Learned estimates of DFT results for real and hypothetical materials (not first-principles results)

Task: estimate the ML-r2SCAN+rVV10 result for FrBaAs (space group #129).
Answer: hole mass 0.80 m0

Task: estimate the ML-r²SCAN result for Sr3CrN4 (space group #31).
Answer: hole mass 2.11 m0

Task: estimate the ML model of a calculation of effective masses (r2SCAN on HSE06's structure, without spin-orbit coupling) result for NaBa2PuO6 (space group #180).
Answer: direction-averaged hole mass 5.1 m0

Task: estimate the ML-r2SCAN+rVV10 result for C2H5AlN4P (space group P21/c).
Answer: hole mass 6.0 m0

Q: What does ML-r²SCAN give for KRb6Ba5LiH18 (space group #19)?
A: The hole mass is 2.56 m0.

Task: estimate the ML-r2SCAN+rVV10 result for ordered MgI0.5Cl1.5 (space group #164).
Answer: hole mass 1.85 m0

Task: estimate the ML-r2SCAN+rVV10 result for Sr2MgO2Br2 (space group #139).
Answer: hole mass 1.35 m0

Task: estimate the ML-r2SCAN+U result for FeCr2ZrO6 (space group #1).
Answer: hole mass 21.2 m0